Q: What does ML-r2SCAN+rVV10 give for La8GeAs3Se4 in R-3m?
A: The bulk-to-shear modulus ratio is 1.74.

Task: estimate the ML-r2SCAN meta-GGA result for CaRh₂O₄ in Fd-3m.
Answer: Frohlich coupling strength for holes 1.94